Estimates for ideal, clean interfaces

[ML-estimated r²SCAN+rVV10] Pnma SrRuO3 (010) with a Pm-3m YZn (100) overlayer: work of separation = 5.4 J/m²
[ML-estimated r²SCAN+rVV10] P-6m2 TaN (10-10) with a Fm-3m PrH2 (111) overlayer: work of separation = 2.2 J/m²
[ML-estimated r²SCAN+rVV10] F-43m NiMnSb(111) on I4/mmm TiH2(101): work of separation = 2.3 J/m²
[ML-estimated r²SCAN+rVV10] Fm-3m Ir2P(110) on C2/c BiVO4(11-1) (remark: this method failed a lab check: work of separation): work of separation = 0.9 J/m²
[ML-estimated r²SCAN+rVV10] F-43m CdSe (110) with a F-43m LiAlSi (110) overlayer: work of separation = 1.4 J/m²
[ML-estimated r²SCAN+rVV10] I41md NbP (101) with a P-3m1 Co2AlSi2 (0001) overlayer: work of separation = 2.7 J/m²
[ML-estimated r²SCAN+rVV10] P63/mmc Ta3AlC2(0001) on P63/mmc Zr(0001): work of separation = 4.5 J/m²
[ML-estimated r²SCAN+rVV10] F-43m GaP(110) on Pnma La2TiO5(001): work of separation = 1.5 J/m²
[ML-estimated r²SCAN+rVV10] P-62m Pd2Si (0001) with a P63/mmc Mg (0001) overlayer: work of separation = 2.7 J/m²
[ML-estimated r²SCAN+rVV10] I4/mmm NbGa3 (101) with a P63/mcm Zr5Al3C (10-10) overlayer: work of separation = 3.3 J/m²
[ML-estimated r²SCAN+rVV10] Pm-3m LaMg(100) on P42/nmc ZrO2(001) (remark: this method failed a lab check: work of separation): work of separation = 1.6 J/m²
[ML-estimated r²SCAN+rVV10] R3m BaTiO3 (11-20) with a R-3m PdCoO2 (01-12) overlayer (remark: this method failed a lab check: work of separation): work of separation = 0.9 J/m²